Estimates from a network trained on simulations for known or invented materials:

At the ML-DFT-r2SCAN level, the Sn–B antisite pair in rhombohedral NiSnB₂O₆ [R-3] (charge: 0) shows a total energy change on exchanging the positions of two nearby atoms of 4.1 eV.